Neural-network predictions for materials that may not exist:

| crystal | symmetry | case | functional | remark | result |
|---|---|---|---|---|---|
| TiPt3 on ZnO(10-10) | - | - | ML-r2SCAN with HSE06 band edges | this method failed a lab check | n-type barrier height -0.08 eV |
| a-SnO2-Al2O3-SiO2 (18.2 mol% SiO2 and 13.6 mol% Al2O3, balance SnO2) | - | - | ML-r2SCAN+rVV10 | a learned potential made the glass | Young modulus 123 GPa |
| tetragonal Cs3ZrOF5 | I4mm | fluorine self-interstitial, in the growth regime where the defect forms most readily | ML-r2SCAN with HSE06 band edges | further charges may be stable | defect formation energy E^f for a mid-gap Fermi level -0.01 eV |
| junction between Al0.5Ga0.5As and Si0.84375Ge0.15625, pseudomorphic on GaAs0.9375P0.0625(110) | - | - | ML-HSE06 + SOC | this method failed a lab check | ΔEv (Al0.5Ga0.5As relative to Si0.84375Ge0.15625) -0.29 eV |